# Machine-learning estimates for materials that may not exist (not first-principles results)

[ML-HSE06 + SOC] MgSTe (Te fraction 0.625)/Cd₀.₅₆₂₅Mg₀.₄₃₇₅S₀.₆₈₇₅Te₀.₃₁₂₅ heterostructure, coherently strained to (001)-oriented InP (remark: this method failed a lab check): valence band offset E_v(first layer) − E_v(second layer) = 0.12 eV
[ML-r2SCAN] amorphous SiO2/HfO2 with an oxide layer of Sn, at 3.6×10¹⁴ cations/cm² (remark: a learned potential made the glass; this method failed a lab check; the HfO2 is largely crystalline): ΔV_th = -0.016 V